crystal, space group, functional, me* [m_e]
B6Cd4La2O24Pt3Ti, "P-1, No. 2", ML-r2SCAN+U, 4.1
Ba2Cu3AgF14, P-1, ML-r2SCAN, 7.3
LaLu2N3, "C2/m, No. 12", ML-r2SCAN, 0.240
AlK2O6Pu, "I4/mmm, No. 139", ML-r2SCAN, 6.8
cadmium phosphate, "P21/c, No. 14", ML-r2SCAN+U, 0.40
C14H16HgTe2O6S, "C2/c, No. 15", ML-r2SCAN+rVV10, 2.67
Tl2Ca3PaSe6, C2/m, ML-r2SCAN+rVV10, 5.9
CdV2O6, Cmce, ML-r2SCAN+U, 3.9
AlGeTc, "I4mm, No. 107", ML-r2SCAN, 0.57
B2H14CuF8N2O4V2, P-1, ML-r2SCAN+U+rVV10, 22.6
C16H12BrNO5Mo, P-1, ML-r2SCAN+rVV10, 8.7
AgHoTe2, "R-3, No. 148", ML-r2SCAN+rVV10, 0.63
BaCa2BeCr4O10, P4/mmm, ML-r2SCAN+U, 1.32
CaCd5P2Cl6, P-3m1, ML-r2SCAN+rVV10, 0.34
Ag16B15O32Rh, "P1, No. 1", ML-r2SCAN, 0.87
AgAuP3, "P2/m, No. 10", ML-r2SCAN, 0.263
C9I2O7Pb14, "P21, No. 4", ML-r2SCAN+rVV10, 0.74
AgHoInLaS5, "P-1, No. 2", ML-r2SCAN, 0.53
H15N3OSi20, "P-1, No. 2", ML-r2SCAN+rVV10, 1.41
C13H17ClK3, "P21, No. 4", ML-r2SCAN+rVV10, 4.6
CsH11Mg5, "P63/mcm, No. 193", ML-r2SCAN+rVV10, 0.54
Na2Mg3ZnSn2Se8, P21, ML-r2SCAN+rVV10, 0.78
Na3Sc2Se6U, "C2/m, No. 12", ML-r2SCAN, 0.67
RbCdIrCl6, P312, ML-r2SCAN+rVV10, 6.1
Cl16Ga2H2HgPaRb, "P3m1, No. 156", ML-r2SCAN+rVV10, 20.1
AlGa2InS6, "C2/c, No. 15", ML-r2SCAN, 0.33
CoCr2O10Ta2, "P21/c, No. 14", ML-r2SCAN+U, 4.0
AlB2O6Sc, "R-3, No. 148", ML-r2SCAN+U+rVV10, 3.7
HISeTl2, "P21/m, No. 11", ML-r2SCAN+rVV10, 0.30
Ba2NbO3N, C2/c, ML-r2SCAN, 0.88
La4PtS7, C2/m, ML-HSE06, 0.39
C4H4N2O10V4Cd, "C2/m, No. 12", ML-r2SCAN+rVV10, 6.1